# Predictions of a model fitted to DFT for possibly hypothetical materials (not simulated directly)

Compound  Functional  Remark  Result
Ba0.5Pb0.5Hf0.25Sn0.75O3/PbHf0.25Ge0.75O3 on LaGaO3(001)  an ML model of a dielectric-dependent hybrid + spin-orbit coupling  this method failed a lab check  VBM of Ba$_{0.5}$Pb$_{0.5}$Hf$_{0.25}$Sn$_{0.75}$O$_{3}$ relative to PbHf$_{0.25}$Ge$_{0.75}$O$_{3}$ -0.5 eV
K$_{0.5}$Ag$_{0.5}$NbO$_{3}$/PbSnO$_{3}$ interface, strained to GdScO$_{3}$ (001)  an ML model of a dielectric-dependent hybrid + spin-orbit coupling  this method failed a lab check  VBM of K$_{0.5}$Ag$_{0.5}$NbO$_{3}$ relative to PbSnO$_{3}$ -0.1 eV
Sr$_{0.5}$Pb$_{0.5}$Sn$_{0.75}$Ti$_{0.25}$O$_{3}$/KNbO$_{3}$ interface, strained to BaSn$_{0.5}$Ge$_{0.5}$O$_{3}$ (001)  an ML model of a dielectric-dependent hybrid + spin-orbit coupling  this method failed a lab check  VBM of Sr$_{0.5}$Pb$_{0.5}$Sn$_{0.75}$Ti$_{0.25}$O$_{3}$ relative to KNbO$_{3}$ 0.6 eV
PbSn0.5Ti0.5O3/Ba0.5Pb0.5HfO3 on LaInO3(001)  an ML model of a dielectric-dependent hybrid + spin-orbit coupling  this method failed a lab check  VBM of PbSn$_{0.5}$Ti$_{0.5}$O$_{3}$ relative to Ba$_{0.5}$Pb$_{0.5}$HfO$_{3}$ 0.2 eV
K$_{0.5}$Ag$_{0.5}$TaO$_{3}$/Sr$_{0.5}$Ca$_{0.5}$Hf$_{0.5}$Sn$_{0.5}$O$_{3}$ interface, strained to KTaO$_{3}$ (001)  an ML model of a dielectric-dependent hybrid + spin-orbit coupling  this method failed a lab check  VBM of K$_{0.5}$Ag$_{0.5}$TaO$_{3}$ relative to Sr$_{0.5}$Ca$_{0.5}$Hf$_{0.5}$Sn$_{0.5}$O$_{3}$ 0.8 eV
β-Al0.5In0.5GaO3/β-In0.25Ga1.75O3 on β-Ga2O3(001)  an ML model of a dielectric-dependent hybrid + spin-orbit coupling  this method failed a lab check  VBM of β-Al$_{0.5}$In$_{0.5}$GaO$_{3}$ relative to β-In$_{0.25}$Ga$_{1.75}$O$_{3}$ 0.2 eV
NaNbO3/Sr0.5Pb0.5SnO3 on SrTiO3(001)  an ML model of a dielectric-dependent hybrid + spin-orbit coupling  this method failed a lab check  VBM of NaNbO$_{3}$ relative to Sr$_{0.5}$Pb$_{0.5}$SnO$_{3}$ -0.8 eV
KNbO3/LaAl0.5Sc0.5O3 on NdScO3(001)  an ML model of a dielectric-dependent hybrid + spin-orbit coupling  this method failed a lab check  VBM of KNbO$_{3}$ relative to LaAl$_{0.5}$Sc$_{0.5}$O$_{3}$ 0.2 eV